## β-Ba<sub>2</sub>TiO<sub>4</sub>(10-1)/monoclinic HfS<sub>3</sub>(001) heterostructure
ML-r²SCAN+rVV10 with HSE06 band edges results
valence offset (film less substrate): 0.1 eV

## MgSiAsP (Cc), (010) surface plane
ML-r²SCAN+rVV10 results
surface energy: 0.9 J/m2

## Al<sub>2</sub>RhZn (Cmc2<sub>1</sub>)
ML-DFT-r2SCAN results
bulk modulus: 137 GPa

## CsTl7Au2O (Cmcm), (010) surface
ML-DFT-r2SCAN results
work function: 3.0 eV

## KZn2O2F (Cmc21)
ML-DFT-r2SCAN results
energy of formation: -1.9 eV/atom

## amorphous Ga13Sb10Se77
ML-r²SCAN+rVV10 results
remark: a learned potential made the glass
density: 4.7 g/cm³

## Ca<sub>3</sub>Ag<sub>4</sub>Zn<sub>2</sub> (Pmma)
ML-DFT-r2SCAN results
energy of formation: -0.3 eV/atom

## NaTi<sub>4</sub>S<sub>8</sub> (R-3m)
ML-DFT-r2SCAN results
shear modulus: 22 GPa

## glassy GeO<sub>0.918</sub>N<sub>0.721</sub>
ML-r²SCAN+rVV10 results
remark: a learned potential made the glass
formation energy: -1.0 eV/atom

## Sc8CO3 (C2/m)
ML-DFT-r2SCAN results
shear modulus: 57 GPa

## TiRu/AlP(001) Schottky junction
ML-DFT-r2SCAN results
interface energy: 1.2 J/m²

## Zr<sub>2</sub>TiP<sub>3</sub>N<sub>9</sub> (C2/c)
ML-DFT-r2SCAN results
static permittivity: 28